Machine-learning estimates for known or invented materials

ML-r2SCAN predicts that the (0001) surface of SrTi15Hf12O6 in P-31m has an electron work function of 2.56 eV. ML-r2SCAN gives amorphous SiO2/HfO2 with an oxide layer of Ta, at 3.6×10¹⁴ cations/cm² (remark: a learned potential made the glass; this method failed a lab check; the HfO2 is largely crystalline) a threshold voltage shift of -0.220 V. ML-r2SCAN+rVV10 gives non-crystalline barium calcium oxynitride (Ca/(Ba+Ca) = 0.46, N/(N+O) = 0.07) (remark: a learned potential made the glass) a formation energy per atom (E_form) of -2.65 eV per atom. ML-r2SCAN predicts that the (31-1) Nb13CrSi4C9 surface in #12 has an electron work function of 3.92 eV. ML-r2SCAN+U predicts that BaCu3Sn4O12 in #204 has an estimated bandgap of 2.09 eV. ML-r2SCAN+rVV10 gives the (001) Ag4Bi4O4W5 surface in #139 an electron work function of 4.00 eV. ML-r2SCAN+rVV10 with HSE06 band edges gives CuPd(110) in contact with cadmium fluoride (111) a Φ_Bn of 0.77 eV. ML-r2SCAN gives the Mn_Ag + Ag_Mn antisite pair in MnAg2 in #62 (charge: 0) a ΔE for site exchange of a nearby atom pair of 0.22 eV. ML-r2SCAN gives the (110) surface of Hf3Ni5 in P4/mmm a r²SCAN adsorption energy of S of -3.21 eV. ML-r2SCAN gives K4IrCuSn9 in #107 (remark: without LO-TO splitting) an ω_max(Γ) of 211 cm⁻¹. ML-r2SCAN predicts that Hg4TeSe3 in #31 has an incompressibility of 45.7 GPa. ML-HSE06 predicts that Rb6YBr2F7 in #3 has an estimated bandgap of 5.92 eV. ML-r2SCAN+U and HSE06 predicts that MnH2P2O7 in #15 has a static dielectric constant ε_0 of 6.44. ML-r2SCAN+rVV10 gives non-crystalline Ta0.51Si0.27Ge0.22O2.25 (remark: a learned potential made the glass) a Young's modulus (Y) of 74 GPa. ML-r2SCAN predicts that CuPd7 in Fm-3m has a formation energy of -0.03 eV per atom. ML-r2SCAN gives a-Co0.58Zr0.11Fe0.06B0.25 (remark: a learned potential made the glass; the modulus is about 15% above a fully relaxed glass's) a Young's modulus (Y) of 178 GPa.